These calculated values have been blurred a little, so none is exact.

With exchange and correlation described by approximate HSE06, the shift in band alignment of In0.25Ga0.75As with respect to GaAs for substitutional B on the Ga or In site at the In0.25Ga0.75As/GaAs(001) heterointerface (1.56×10¹⁴ per cm²) is about 0.0 eV.
Based on approximate r²SCAN, the shift in band alignment of Al0.25Ga0.75As with respect to GaAs for substitutional Sc on the Al or Ga site at the Al0.25Ga0.75As/GaAs(001) heterointerface (0.78×10¹⁴ per cm²) is estimated at about 0.0 eV.
In the case of substitutional Sc on the Ga or In site at the In0.5Ga0.5P/GaAs(001) heterointerface (1.56×10¹⁴ per cm²), the shift in band alignment of In0.5Ga0.5P with respect to GaAs from approximate r²SCAN is about 0.01 eV.
In this work, the shift in band alignment of Al0.25Ga0.75As with respect to GaAs for the Al0.25Ga0.75As/GaAs(001) heterostructure with an interfacial As atom replaced by Sb (1.56×10¹⁴ per cm²) at the approximate HSE06 level is about 0.0 eV.
In this work, the shift in band alignment of Al0.25Ga0.75N with respect to GaN for H as an interstitial at the interface of Al0.25Ga0.75N on GaN(0001) (2.85×10¹⁴ per cm²) at the approximate HSE06 level is -0.10 eV.
[approximate HSE06] The shift in band alignment of Al0.25Ga0.75N with respect to GaN for substitutional B on the Al or Ga site at the Al0.25Ga0.75N/GaN(0001) heterointerface (2.85×10¹⁴ per cm²) is 0.0 eV.
Q: What is the approximate r²SCAN shift in band alignment of In0.5Ga0.5P with respect to GaAs for substitutional Bi on the As or P site at the In0.5Ga0.5P/GaAs(001) heterointerface (0.78×10¹⁴ per cm²)? A: about 0.0 eV.
The change in ΔEv and ΔEc (Si0.5Ge0.5 − Si) that approximate r²SCAN assigns to O in an interfacial interstitial site of the Si0.5Ge0.5/Si(111) heterostructure (0.65×10¹⁴ per cm²) (remark: the alloy is an ordered stand-in) is -0.01 eV.
